Surrogate-model predictions

## AlTi4N3(0001) [P63/mmc] on top of Fe3C(010) [Pnma]
ML-estimated r2SCAN+rVV10 results
W_sep: 4.9 J/m²

## Mo(100) [Im-3m] on top of YGe(001) [Cmcm]
ML-estimated r2SCAN+rVV10 results
W_sep: 3.25 J/m²